Output of a DFT surrogate for possibly hypothetical materials.

Compound	Symmetry	Functional	Result
LaInCu2Si2 (lanthanum indium copper silicide)	P-3m1	ML-r2SCAN	reflectance (λ = 650 nm) 53.8 %
HoTaB2	Amm2	ML-r2SCAN	bulk modulus divided by modulus of rigidity 1.29
Ca2TlO4 (calcium thallium oxide)	I4/mmm	ML-r2SCAN	Ranganathan–Ostoja-Starzewski anisotropy index 1.35
interface of InGaP (In content 50%) with AlAsSb (Sb content 81.25%), pseudomorphic on GaAs(001)	-	ML-HSE06 with spin–orbit coupling	predicted band gap Eg of the second layer 0.83 eV
YRh2InSi (yttrium rhodium indium silicide)	P4/nmm	ML-r2SCAN	electronic DOS at the Fermi energy 0.535 per eV per atom
intermetallic AlHf2TaCo8	R3m	ML-r2SCAN	ρ·λ 19.4 ×10⁻¹⁶ Ω m²
La5AuAg4	P4/mmm	ML-r2SCAN	ρ·λ 13.2 ×10⁻¹⁶ Ω m²
PrOBr	P4/nmm	ML-PBEsol+U	ΣI_IR 1851 km/mol
Sr2PtIn6	P-3m1	ML-r2SCAN	reflectance dip wavelength 448 nm
LiTlF4 (lithium thallium fluoride)	P21/c	ML-HSE06	predicted Eg^SOC 4.54 eV
intermetallic YGaSn	P63/mmc	ML-r2SCAN	elastic stiffness constant C12 54 GPa
Ta3V7O25 (tantalum vanadium oxide)	P4/n	ML-r²SCAN shifted to the HSE06 gap	RI at 589 nm (polarization ⊥ c) 2.37
intermetallic MnRh3Ga2	P-3m1	ML-r2SCAN	ρ·λ 20.8 ×10⁻¹⁶ Ω m²
intermetallic Sr8In5Pd15	P4/mnc	ML-r2SCAN	longitudinal acoustic velocity 3.71 km/s
Sr2PtBiO6 (strontium platinum bismuth oxide)	C2/m	ML-r2SCAN	lateral contraction ratio ν 0.364
intermetallic Ca3Mg4Rh4	Immm	ML-r2SCAN	ρλ along the worst axis 30.3 ×10⁻¹⁶ Ω m²